Surrogate-model predictions

| crystal | space group | system | theory | remark | result |
|---|---|---|---|---|---|
| ZnS | F-43m | Pd migration by the interstitial mechanism, zinc-blende, charge 0 | ML-HSE06 | - | long-range migration barrier 0.65 eV |
| monoclinic HfO2 | - | copper substituting for hafnium paired with a N_O substitution | ML-HSE06 | - | pair binding energy for a Fermi level at mid-gap -0.05 eV |
| anatase TiO2 | - | complex of one La atom in place of a host Ti atom and Al at a site normally held by Ti at nearest-neighbour separation | ML-HSE06 | - | defect-pair binding energy for Al_Ti(0) + La_Ti(+1) → Al_Ti–La_Ti(+1) 0.85 eV |
| zinc-blende ZnSe | F-43m | Ca replacing a Zn atom next to Ge on the Zn site | ML-predicted HSE06 | shallow levels aren't counted | transition level below conduction band (+2/0) 0.99 eV |
| monoclinic ZrO2 | - | Hf at a site normally held by Zr in the first coordination shell of a single Ca atom replacing Zr | ML-HSE06 | shallow levels aren't counted | transition level for 0/-2 relative to the VBM 1.26 eV |
| θ-Al2O3 | - | Be atom occupying an Al site paired with a Cu interstitial | estimated HSE06 | - | binding energy (positive if they attract) (between neutral defects) 6.38 eV |
| α-quartz SiO2 | P3221 | Cu interstitial beside B replacing a Si atom | ML-estimated HSE06 | - | neutral-state association energy 6.24 eV |
| rutile GeO2 | - | P on O's site next to interstitial Cu | estimated HSE06 | - | binding energy (positive if they attract) (Fermi level at the conduction band's bottom) 1.18 eV |
| bulk 2H-MoS2 | - | nearest-neighbor pair of a P atom occupying a S site and Ca on the Mo site | ML-predicted HSE06 | - | binding energy (positive if they attract) (Fermi level at the conduction band's bottom) -0.99 eV |
| cubic In2O3 | - | nearest-neighbour pair of the La-on-In substitution and one Zn atom in place of a host In atom | estimated HSE06 | shallow levels aren't counted | (0/-1) level measured from the valence band maximum 1.05 eV |
| beta-SiC | - | Be_Si-O_i pair | ML-HSE06 | - | binding energy for Be_Si(0) + O_i(+1) → Be_Si–O_i(+1) 1.99 eV |
| cubic GaAs | - | nearest-neighbor pair of P substituting for Ga and Hf at a Ga site | estimated HSE06 | shallow levels aren't counted | +3/+1 level, VBM-referenced 0.45 eV |
| wurtzite GaN | - | Mo-on-Ga substitution paired with the Zn-on-Ga substitution at nearest-neighbour distance | ML-HSE06 | shallow levels aren't counted | energy of the 0/-1 transition above the valence band top 2.98 eV |
| fcc Cu | - | vacancy-mediated As_Cu (V_Cu partner) | estimated r2SCAN | - | hopping barrier for long-range diffusion 0.88 eV |
| orthorhombic Si2N2O | - | Cu_Si-N_O pair | surrogate HSE06 | - | equilibrium binding energy at the valence band's top 2.51 eV |
| diamond cubic Si | - | complex of a Co interstitial and an extra, interstitial O atom | ML-predicted HSE06 | - | binding energy (positive if they attract) (Co_i(0) + O_i(0) → Co_i–O_i(0)) 0.39 eV |
| antiferrodistortive SrTiO3 | - | complex of tantalum at a strontium site and an extra, interstitial fluorine atom | ML-estimated HSE06 | shallow levels aren't counted | location of ε(+1/0) above the valence band edge 3.11 eV |
| beta-Si3N4 | - | Sn on the Si sublattice directly beside Br at a site normally held by N | ML-predicted HSE06 | shallow levels aren't counted | location of ε(+2/0) above the valence band edge 2.39 eV |
| AlAs | - | Al-site P with an adjacent Al vacancy, q = -1, zinc-blende | ML-estimated r2SCAN | - | rate-limiting migration barrier 2.65 eV |
| zircon, ZrSiO4 | - | complex of Al in place of one Zr atom and substitutional Ge on the Zr sublattice | ML-predicted HSE06 | - | energy lowering upon pairing, Al_Zr(-1) + Ge_Zr(-2) → Al_Zr–Ge_Zr(-3) -0.29 eV |
| CuAu-type InGaAs2 | - | tellurium replacing an arsenic atom beside substitutional boron on the indium sublattice, an ordered alloy | ML-predicted HSE06 | - | Fermi-level-dependent binding energy at mid-gap 0.1 eV |
| HfSiO4 | I41/amd | Sr at a Si site paired with Ti in place of one Hf atom | ML-HSE06 | - | complex binding energy, Sr_Si(+2) + Ti_Hf(0) → Sr_Si–Ti_Hf(+2) 1 eV |
| monoclinic Ga2O3 | - | In replacing a Ga atom paired with P on the O site | ML-estimated HSE06 | - | stabilization energy of the pair in In_Ga(0) + P_O(-1) → In_Ga–P_O(-1) -0.05 eV |
| 2H-WS2 | P63/mmc | complex of a La atom occupying a W site and N replacing a S atom | estimated HSE06 | - | reaction energy gain for La_W(-1) + N_S(-1) → La_W–N_S(-2) 0 eV |
| wurtzite AlN | - | complex of Lu in place of one Al atom and an extra, interstitial H atom | estimated HSE06 | - | binding energy (positive if they attract) (Lu_Al(0) + H_i(-1) → Lu_Al–H_i(-1)) 0.5 eV |
| wurtzite BeO | - | Li on the Be site beside a C_O substitution | surrogate HSE06 | - | binding energy of the pair in charge state -2 -0.9 eV |
| litharge-type SnO | - | F on O's site next to Zn on Sn's site | ML-predicted HSE06 | - | charge-neutral pair binding energy 0.66 eV |
| zinc-blende InP | F-43m | Cd on In's site next to interstitial Fe | surrogate HSE06 | shallow levels aren't counted | distance of the +1/0 level below the conduction band 0.77 eV |
| BN | F-43m | Sc_B substitutional defect and an extra Fe atom between lattice sites side by side | ML-estimated HSE06 | - | binding energy (positive if they attract) (Sc_B(0) + Fe_i(+1) → Sc_B–Fe_i(+1)) 0.43 eV |
| InGaZnO4 | P2/m | Lu replacing an In atom paired with a V_O vacancy, an ordered alloy | ML-HSE06 | - | binding energy (positive if they attract) (Fermi level at the conduction band's bottom) -0.24 eV |